ML estimates for real and hypothetical materials:

B2CaO4 in #15 was studied in ML-HSE06, where its predicted band gap equals 7.88 eV.

Within ML-r²SCAN, the amorphous SiO2/HfO2 interface modified by an oxide layer of 75 at.% Po and 25 at.% Li on a cation basis (remark: a learned potential made the glass; this method failed a lab check; the HfO2 is largely crystalline) is found to have a threshold shift of -0.943 V.

Within ML-r²SCAN, non-crystalline B29Mo16Nb55 (remark: a learned potential made the glass) is found to have a density of 7.95 g/cm³.

BaGe3O9W in #188 was studied in ML-r²SCAN (remark: without LO-TO splitting), where its highest zone-center phonon equals 923 cm-1.

SiCaZrMgOxNy glass (Si:Ca:Zr:Mg = 73:13:8:6, O:N = 72:28) was studied in ML-r²SCAN (remark: a learned potential made the glass), where its static dielectric constant equals 7.9.

The (0001) surface of CsNa2Cu3As2 in R-3m was studied in ML-RPBE, where its adsorption energy of CO by RPBE equals -0.15 eV.

a MnW electrode on Al2O3, interfacial oxygen 7 nm⁻² was studied in ML-r²SCAN (remark: a learned potential made the glass; this method failed a lab check), where its effective work function equals 5.00 eV.

amorphous Si36B27Ca28Y9 oxynitride with 32% N was studied in ML-r2SCAN+rVV10 (remark: a learned potential made the glass), where its formation energy equals -2.48 eV/atom.

Within ML-r2SCAN+rVV10, amorphous Al35Mg24Zr23Ba18 oxide (remark: a learned potential made the glass) is found to have a formation energy of -3.29 eV/atom.

Within ML-r²SCAN, Ca2FeH6 in #225 (T = 300 K) is found to have an isotopically pure lattice thermal conductivity of 23.7 W/(m K).

a two-layer VRuTe4 slab was studied in ML-r2SCAN+rVV10 (remark: this method failed a lab check), where its work of separation equals 0.383 J/m².

η-carbide CMn3W3 was studied in ML-r²SCAN (remark: without LO-TO splitting), where its highest zone-center phonon equals 704 cm-1.

Within ML-r2SCAN+rVV10, cubic TiN (100) with a cubic BaTe (100) overlayer (remark: this method failed a lab check) is found to have a work of separation of 0.58 J/m².

Be on B's site in BPO4 in I-4 was studied in ML-DD-RSH-CAM (remark: further charges may be stable), where its transition level above valence band (0/-1) equals 3.38 eV.

Within ML-r2SCAN+rVV10, amorphous Ge33Sn15Te41Se11 (remark: a learned potential made the glass) is found to have a density of 5.59 g/cm³.

The (111) surface plane of Ba2O6TeZn in #225 was studied in ML-PBEsol, where its ionization potential equals 4.70 eV.